Crystal, Space group, Case, Functional, Work function [eV]
Co4AsP3, Pm, (10-1) surface, ML-PBEsol, 5.14
ditantalum silicide(312) slab, "I4/mcm, tetragonal", -, ML-r2SCAN, 4.20